Compound & Symmetry & Theory & Linear spin-splitting coefficient for holes [eV Å] \\
\hline
tetragonal PdRuZr2Sb2 & I-42d, #122 & ML-r²SCAN+SOC & 0.077 \\